Li5Pt2H9 (space group I4/mcm) / ML-r²SCAN shifted to the HSE06 gap / refractive index at 589 nm 2.42
Sc3Ni4P4 (space group Immm) / ML-r2SCAN / average interband ε₂ between 800 and 2500 nm 22.8
FrHg3GeAuF10 (space group R-3m) / ML-r2SCAN / elastic tensor component C13 27 GPa
Er2SiO4S (space group Pbcm) / ML-r2SCAN / elastic tensor component C66 73.3 GPa
Zr6AgSb2 (space group P-62m) / ML-r2SCAN / T_lum (film thickness 10 nm) 25.8 %
P2_1/c SrNb2O6(010)/Pnnm RuAs2(010) / ML-r²SCAN+rVV10 with HSE06 band edges / band offset CBM(film) − CBM(substrate) 0.80 eV
β-Ca3N2 / ML-r2SCAN / mean acoustic wave velocity 4.33 km s⁻¹
Ga6Co5Ni (space group Immm) / ML-r2SCAN / product of resistivity and electron mean free path along the most favourable axis 11.6 ×10⁻¹⁶ Ω m²